About these data: all values are estimated by a machine-learned model of the named method and are neither calculated nor measured. Some random noise has been added.

Result for the CuZn(110)/Zr-ended Zr2SnC(0001) (211 MAX structure) junction incorporating 5.1e14 atoms/cm² of C (remark: this method has passed no lab check, and failed one on pairs that react), ML-estimated r2SCAN+rVV10 level, separation energy per unit area (after relaxation, impurity kept on the side that minimizes the energy): about 3.4 J/m².
The ML-estimated r2SCAN functional places the interfacial work of separation for CrB-type TaB(111) covered first with Cl at an areal density of 13.5 nm^-2 and then with Al(111) (remark: not checked against measurements) at 1.0 J/m².
Going by ML-estimated r2SCAN, the relaxed separation energy per unit area for the TiAl(101)/AlF3(01-12) (rhombohedral trifluoride structure) stack with 6.9e14 atoms/cm² of Ti between the layers (remark: not checked against measurements) should be about 1.1 J/m2.
The predicted relaxed separation energy per unit area for the Ni(111)/Bi2O3(-101) (bismite structure) interface with C impurities at 8.3e14 cm⁻² (remark: not checked against measurements), using ML-estimated r2SCAN, is 0.66 J/m².
Our ML-estimated r2SCAN+rVV10 estimate of the work of separation (relaxed, with the impurity staying on whichever surface gives the lower energy) for Pd(111) on TiN(110) (rock salt structure) with 3.4 Cr atoms per square nanometre trapped beneath the film (remark: this method has passed no lab check, and failed one on pairs that react) is about 3.90 J/m2.
ML-estimated r2SCAN+rVV10 puts the relaxed film-substrate work of separation for the Ag(111)/Ca-ended orthorhombic perovskite-type CaSnO3(010) interface with Si at 11.8 atoms per nm² (remark: this method failed a lab check: a work of adhesion's change between two substrates) at about 1.7 J/m².
ML-estimated r2SCAN+rVV10 relaxed adhesion energy (work per area to split the interface, minimized over which surface keeps the impurity) for the Mo(110)-on-TaN-ended ε-Fe2N-type Ta2N(10-11) interface carrying C impurities at 1.2e15 cm⁻² (remark: this method has passed no lab check, and failed one on pairs that react): 3.4 J/m².
For the separation energy per unit area (after relaxation, impurity kept on the side that minimizes the energy) of Ag(111) on B-ended CuAl2-type W2B(001) with N impurities at 4.3e14 cm⁻² between them (remark: not checked against measurements), ML-estimated r2SCAN yields 1.0 J/m².
